Estimated by a model fitted to DFT

R-3c AlF3(01-12) on top of Fddd Ag2SO4(011) by estimated r2SCAN+rVV10 => work of separation per unit area 0.34 J/m2
Fm-3m Ag(110) on top of F-43m AlAs(100) by estimated r2SCAN+rVV10 (remark: this method failed a lab check: work of separation) => work of separation per unit area 1.49 J/m2
Ibam Ba2ZnBi2(010) on top of R-3m BaGeF6(01-12) by estimated r2SCAN+rVV10 => work of separation per unit area 0.63 J/m2
P4/nmm PrOCl(001) on Cmcm BaZnOS(010) by estimated r2SCAN+rVV10 => work of separation per unit area 0.46 J/m2
Ir(111) on SrSnO3(001) (orthorhombic perovskite structure) by estimated r2SCAN+rVV10 (remark: this method failed a lab check: a work of adhesion's change between two substrates) => interface separation energy 1.86 J/m2
P4/mmm FePt(100) on top of P63/mmc PtSn(10-11) by estimated r2SCAN+rVV10 => work of separation per unit area 3.06 J/m2
NiAl(110)/GaPO4(01−12) by estimated r2SCAN+rVV10 (remark: this method failed a lab check: a work of adhesion's change between two substrates) => interface separation energy 0.97 J/m2
P63/mmc Be(0001) on Pm-3n V3Sb(111) by estimated r2SCAN+rVV10 => work of separation per unit area 3.53 J/m2
Fm-3m CeO2(111) on top of P4mm PbTiO3(100) by estimated r2SCAN+rVV10 => work of separation per unit area 1.32 J/m2
Pnma LaScO3(001) on top of F-43m GaAs(110) by estimated r2SCAN+rVV10 => work of separation per unit area 1.32 J/m2
P4/mmm NbRu(110) on I4/mcm Hf2Ge(112) by estimated r2SCAN+rVV10 => work of separation per unit area 3.98 J/m2
Fddd Sc2S3(001) on top of Fm-3m GeTe(110) by estimated r2SCAN+rVV10 => work of separation per unit area 0.48 J/m2
Cmcm VB(001) on top of Pnma NiGe(011) by estimated r2SCAN+rVV10 => work of separation per unit area 3.16 J/m2
Pm-3m VTc(100) on P42/mnm GeO2(100) by estimated r2SCAN+rVV10 (remark: this method failed a lab check: work of separation) => work of separation per unit area 3.31 J/m2
I4/mcm Hf2Si(101) on top of P63/mmc Re(10-10) by estimated r2SCAN+rVV10 => work of separation per unit area 4.39 J/m2
Cmcm NiB(111) on P4/mmm FePt(001) by estimated r2SCAN+rVV10 => work of separation per unit area 4.75 J/m2
Zn(0001)/InTaO4(010) by estimated r2SCAN+rVV10 (remark: this method failed a lab check: a work of adhesion's change between two substrates) => interface separation energy 0.88 J/m2
Fd-3m LaRh2(111) on top of F-43m ZnS(110) by estimated r2SCAN+rVV10 (remark: this method failed a lab check: work of separation) => work of separation per unit area 1.51 J/m2
P63/mmc Zr(0001) on top of Pm-3m CoAl(110) by estimated r2SCAN+rVV10 => work of separation per unit area 4.13 J/m2
Im-3m Ta(110) on top of R-3c NdAlO3(11-20) by estimated r2SCAN+rVV10 (remark: this method failed a lab check: work of separation) => work of separation per unit area 2.31 J/m2
P63/mmc Co(10-10) on top of F-43m TiCoSb(110) by estimated r2SCAN+rVV10 (remark: this method failed a lab check: work of separation) => work of separation per unit area 3.38 J/m2
Pm-3m ZrIr3(111) on top of Amm2 BaTiO3(100) by estimated r2SCAN+rVV10 (remark: this method failed a lab check: work of separation) => work of separation per unit area 1.98 J/m2
Fm-3m Ag(111) on top of R-3c NdAlO3(10-14) by estimated r2SCAN+rVV10 (remark: this method failed a lab check: work of separation) => work of separation per unit area 0.81 J/m2
I-42m Zr3GeO8(001) on top of Immm K2PtS2(001) by estimated r2SCAN+rVV10 => work of separation per unit area 0.59 J/m2
Pmmn Cu3Al(100) on top of P-6m2 ZrTe(10-10) by estimated r2SCAN+rVV10 => work of separation per unit area 0.96 J/m2
Fm-3m VH2(111) on top of P63/m Si3N4(10-10) by estimated r2SCAN+rVV10 (remark: this method failed a lab check: work of separation) => work of separation per unit area 2.17 J/m2
Pm-3m CuAu3(110) on top of P42/mnm GeO2(110) by estimated r2SCAN+rVV10 (remark: this method failed a lab check: work of separation) => work of separation per unit area 1.1 J/m2
R-3m RbErO2(10-14) on top of Fm-3m RbBr(110) by estimated r2SCAN+rVV10 => work of separation per unit area 0.34 J/m2
Fm-3m BaO(100) on top of P4/nmm NaMgAs(001) by estimated r2SCAN+rVV10 => work of separation per unit area 0.54 J/m2
P21212 Pd7Se4(100) on top of P-6m2 WC(10-11) by estimated r2SCAN+rVV10 => work of separation per unit area 3.12 J/m2
I4/mcm CuAl2(101) on top of Fm-3m NaH(100) by estimated r2SCAN+rVV10 (remark: this method failed a lab check: work of separation) => work of separation per unit area 0.61 J/m2
Fm-3m Co2FeAl(111) on top of I41md TaAs(103) by estimated r2SCAN+rVV10 => work of separation per unit area 3.3 J/m2